These calculated values have been blurred a little, so none is exact

Compound & Space group & System & Theory & Remark & Result \\
\hline
SnO & P4/nmm & Be migration by the interstitial mechanism, tetragonal, charge +2 & approximate DFT-r2SCAN & - & migration energy for two-dimensional diffusion in the (0 0 1) plane 0.34 eV \\
diamond cubic Si & Fd-3m & Pt on Si's site next to a vacancy of Si & approximate DFT-HSE06 & - & pairing energy (> 0 is attractive) for neutral pair from neutral constituents 2.6 eV \\
rutile O$_2$Sn & P4$_2$/mnm & migration of the Mo interstitial, 3+ charge state, unpaired electrons: 3 & approximate DFT-r2SCAN & At the lowest form or the saddle a carrier is only weakly bound, and spreads over much of the supercell; If the spin changes on the way, to 1 unpaired electrons, the barrier in r2SCAN could be as low as 1.38 eV; If the spin changes on the way, to 1 unpaired electrons, the barrier in HSE06 could be as low as 1.51 eV & energy barrier for migration along [1 0 0] 1.47 eV \\
wurtzite AlN & P6$_3$mc & Zn$_{Al}$ & approximate DFT-HSE06 & - & trap level E$_t$ − E$_v$ (0/1+) -0.3 eV \\